# Output of a DFT surrogate (not first-principles results)

ML-r²SCAN+rVV10 with HSE06 band edges predicts that As on S's site in HfS3 (Cmcm) (remark: further charges may be stable) has a (−1/0) level relative to the valence band maximum of 1.21 eV.